Machine-learning estimates for materials that may not exist (not simulated directly).

## monoclinic barium diselenide (C2/c), nitrogen on the selenium site (N_{Se})
ML-DD-RSH-CAM results
remark: further charges may be stable
(0/−1) charge transition level above the VBM: 1.71 eV

## V(110) on SiC(10−10) (4H structure)
ML-r2SCAN+rVV10 with HSE06 band edges results
ΦBn: 1.43 eV

## SrSnO3/AgTaO3 interface on KNb0.75Sb0.25O3(001)
an ML model of a dielectric-dependent hybrid + SOC results
remark: this method failed a lab check
barrier height for electrons going from the first layer to the second layer: -0.06 eV

## zircon (ZrSiO4), aluminum on the silicon site (Al_{Si})
ML-HSE results
remark: further charges may be stable
(0/−1) charge transition level above the VBM: 0.61 eV

## BaZrO3/Pb0.5Sr0.5HfO3 interface on YScO3(001)
an ML model of a dielectric-dependent hybrid + SOC results
remark: this method failed a lab check
barrier height for electrons going from the first layer to the second layer: -0.02 eV

## TaNi2 on InGaAs2(110)
ML-r²SCAN results
specific interface energy γi: 0.98 J m⁻²

## Cmmm BiTi8O7(010) covered by Pnma Ni2Si(001)
ML-r2SCAN+rVV10 results
remark: this method failed a lab check
W_sep: 2.51 J m⁻²

## orthorhombic LaNi2Zn5 (Pmm2)
ML-r²SCAN results
plasma energy: 4.35 eV

## Ni3Si on CdTe(001)
ML-r²SCAN results
specific interface energy γi: 1.32 J m⁻²

## tetragonal SmNiBN (I4/mmm), (301) surface plane
ML-r²SCAN results
E_surf: 1.58 J m⁻²

## body-centered cubic aluminum, dilute-limit Ti incorporation
ML-r²SCAN results
enthalpy of solution from the pure element: -1.10 eV

## 2L-CaHBr
ML-r2SCAN+rVV10 results
remark: this method failed a lab check
work of separation W_sep: 0.278 J m⁻²

## cubic Ba2GdRuO6 (Fm-3m), vanadium on the barium site
ML-HSE results
remark: further charges may be stable
(+1/0) charge transition level above the VBM: 1.65 eV

## tetragonal Mg5CuIn4 (P4/mmm), neutral missing indium atom (v_{In}), In-rich
ML-r²SCAN results
formation energy E_f: 0.43 eV

## a-Te0.5Se0.39Al0.11
ML-r2SCAN+rVV10 results
remark: a learned potential made the glass
ΔEf: -0.14 eV per atom

## trigonal MnZn4 (P-3m1), (01-11) surface plane
ML-r2SCAN+rVV10 results
E_surf: 1.32 J m⁻²